Machine-learning estimates, not calculations

[ML-estimated r2SCAN+rVV10] orthorhombic LiC (101) on hexagonal AlN (10-10): interfacial work of separation = 1.58 J/m2
[ML-estimated r2SCAN+rVV10] Pnma LaCrO3(001) on P3221 SiO2(10-11): interfacial work of separation = 2.95 J/m2
[ML-estimated r2SCAN+rVV10] rhombohedral BaSnF6 (10-10) on cubic LaN (100): interfacial work of separation = 1.06 J/m2
[ML-estimated r2SCAN+rVV10] cubic ScPdSb (110) on chalcopyrite AgInTe2 (001): interfacial work of separation = 1.5 J/m2
[ML-estimated r2SCAN+rVV10] LaAlO3 (10−14) covered by Ca (001) (remark: this method failed a lab check: a work of adhesion's change between two substrates): interfacial work of separation = 1.19 J/m2
[ML-estimated r2SCAN+rVV10] face-centered cubic Ag (100) on hexagonal Pt2Si3 (10-10): interfacial work of separation = 2 J/m2
[ML-estimated r2SCAN+rVV10] tetragonal Cu2CdSiTe4 (001) on cubic NaCl (100): interfacial work of separation = 0.23 J/m2
[ML-estimated r2SCAN+rVV10] tetragonal Nb3Si (100) on tetragonal TiAl3 (112): interfacial work of separation = 3.53 J/m2
[ML-estimated r2SCAN+rVV10] bcc Li (110) on monoclinic CoGe (001): interfacial work of separation = 2.43 J/m2
[ML-estimated r2SCAN+rVV10] cubic BaMoO3 (111) on hexagonal MoN (11-20): interfacial work of separation = 3.91 J/m2
[ML-estimated r2SCAN+rVV10] orthorhombic ZrSi (010) on tetragonal Cu2ZnGeSe4 (001) (remark: this method failed a lab check: work of separation): interfacial work of separation = 1.56 J/m2
[ML-estimated r2SCAN+rVV10] tetragonal AlGaAs2 (112) [zincblende (110)] on cubic Ge (110): interfacial work of separation = 2.11 J/m2
[ML-estimated r2SCAN+rVV10] trigonal Ti6O (0001) on hexagonal Ta5N6 (0001): interfacial work of separation = 3.15 J/m2
[ML-estimated r2SCAN+rVV10] tetragonal K2HgO2 (110) on cubic Cs2TeCl6 (110): interfacial work of separation = 0.21 J/m2
[ML-estimated r2SCAN+rVV10] Fddd TiSi2(010) on Im-3m Li(111): interfacial work of separation = 2.02 J/m2
[ML-estimated r2SCAN+rVV10] trigonal Ti3O (10-11) on fcc Au (110): interfacial work of separation = 4.33 J/m2
[ML-estimated r2SCAN+rVV10] hexagonal Sr (10-11) on α-Al (111): interfacial work of separation = 1.41 J/m2
[ML-estimated r2SCAN+rVV10] monoclinic CuAl (11-2) on cubic FeNi3 (110): interfacial work of separation = 4.1 J/m2
[ML-estimated r2SCAN+rVV10] P63/mmc Zr(0001) on Fm-3m DyH2(111): interfacial work of separation = 2.18 J/m2
[ML-estimated r2SCAN+rVV10] La(001) on GeO2(0001) (quartz structure) (remark: this method failed a lab check: a work of adhesion's change between two substrates): interfacial work of separation = 2.23 J/m2
[ML-estimated r2SCAN+rVV10] η′-Cu6Sn5 (001) on α-MoGe2 (101): interfacial work of separation = 2.37 J/m2
[ML-estimated r2SCAN+rVV10] Cmcm Y3Ge4(001) on I-42d CuAlSe2(110) (remark: this method failed a lab check: work of separation): interfacial work of separation = 1.58 J/m2
[ML-estimated r2SCAN+rVV10] α-B6O (0001) on rhombohedral La4Ti3O12 (0001): interfacial work of separation = 2.16 J/m2
[ML-estimated r2SCAN+rVV10] tetragonal Ba2SnO4 (001) on rock-salt NdN (100): interfacial work of separation = 0.69 J/m2
[ML-estimated r2SCAN+rVV10] L10 NbIr (101) on cubic CdSe (111)A (remark: this method failed a lab check: work of separation): interfacial work of separation = 1.82 J/m2
[ML-estimated r2SCAN+rVV10] cubic HfN (100) on cubic Mo3Si (100): interfacial work of separation = 3.04 J/m2
[ML-estimated r2SCAN+rVV10] cubic NiAl (111) on orthorhombic CaAg (001): interfacial work of separation = 2.42 J/m2
[ML-estimated r2SCAN+rVV10] P3121 IrGe4(10-10) on P4/nmm PrOCl(001) (remark: this method failed a lab check: work of separation): interfacial work of separation = 0.36 J/m2
[ML-estimated r2SCAN+rVV10] Pm-3m HoTl(110) on Fm-3m YP(100): interfacial work of separation = 1.31 J/m2
[ML-estimated r2SCAN+rVV10] orthorhombic Y4C5 (110) on hexagonal SrAgP (10-12) (remark: this method failed a lab check: work of separation): interfacial work of separation = 1.34 J/m2
[ML-estimated r2SCAN+rVV10] rhombohedral Ni3Se2 (01-12) on zircon-type HfSiO4 (100) (remark: this method failed a lab check: work of separation): interfacial work of separation = 0.49 J/m2
[ML-estimated r2SCAN+rVV10] hexagonal WC (10-10) on cubic Li3Sb (111) (remark: this method failed a lab check: work of separation): interfacial work of separation = 1.56 J/m2